Machine-learning estimates, not calculations

[ML-HSE06] monoclinic HfO2 (P21/c), B on Hf's site next to P on O's site (remark: shallow levels aren't counted): thermodynamic charge transition level (+4/+2) from the valence band = 2.26 eV
[surrogate HSE06] wurtzite GaN, C on Ga's site next to interstitial Cl (remark: shallow levels aren't counted): transition level above valence band (+2/+1) = 1.66 eV
[ML-HSE06] zinc-blende GaP, V_Ga-O_i pair (remark: shallow levels aren't counted): -2/-3 level, VBM-referenced = 1.46 eV
[estimated HSE06] hexagonal BN, Hf_B-Si_N complex (remark: shallow levels aren't counted): ε(+3/+2) above the valence band maximum = 0.54 eV
[estimated HSE06] HfSiO4 (I41/amd), substitutional O on the Hf sublattice beside substitutional Mg on the Si sublattice (remark: shallow levels aren't counted): (+2/+1) level measured from the valence band maximum = 0.78 eV
[estimated HSE06] InGaZnO4 (P2/m), complex of substitutional Ga on the Zn site and substitutional Ba on the Ga site at nearest-neighbour separation, an ordered alloy (remark: shallow levels aren't counted): energy of the +1/0 transition above the valence band top = 0.83 eV
[ML-predicted HSE06] β-Si3N4 (P63/m), C on N's site next to C on Si's site (remark: shallow levels aren't counted): +3/+2 level, VBM-referenced = 0.05 eV
[ML-estimated HSE06] bulk 2H-MoS2, In on the Mo sublattice adjacent to interstitial F (remark: shallow levels aren't counted): -1/-2 ionization level above the VBM = 0.33 eV
[ML-HSE06] alpha-Al2O3 (R-3c), Cd substituting for Al next to Si substituting for Al (remark: shallow levels aren't counted): +1/0 thermodynamic level (from VBM) = 0.6 eV
[ML-HSE06] hexagonal La2O3, nearest-neighbour configuration of Ag at a site normally held by La and Nb on the La sublattice (remark: shallow levels aren't counted): +1/0 ionization level above the VBM = 1.08 eV
[surrogate HSE06] periclase (MgO), vacant Mg site immediately neighbouring C on the Mg sublattice (remark: shallow levels aren't counted): location of ε(0/-2) above the valence band edge = 5.1 eV
[surrogate HSE06] bixbyite Y2O3, nearest-neighbor pair of a F_i interstitial and substitutional magnesium on the yttrium sublattice (remark: shallow levels aren't counted): 0/-1 ionization level above the VBM = 1.6 eV
[surrogate HSE06] cubic Sc2O3, one Zr atom in place of a host Sc atom directly beside H at an interstitial site (remark: shallow levels aren't counted): transition level above valence band (0/-2) = 5.5 eV
[ML-HSE06] zinc-blende GaAs, 1NN complex of substitutional Sn on the Ga site with interstitial K (remark: shallow levels aren't counted): energy of the +2/0 transition above the valence band top = 1.25 eV
[ML-HSE06] 2H-WSe2, I_Se substitutional defect paired with Na at a site normally held by W at nearest-neighbour distance (remark: shallow levels aren't counted): -2/-3 thermodynamic level (from VBM) = 1.08 eV
[ML-predicted HSE06] monoclinic ZrO2 (P21/c), nearest-neighbor pair of a Li interstitial and a Sr atom occupying a Zr site (remark: shallow levels aren't counted): thermodynamic +1/-1 level above the valence band = 1.16 eV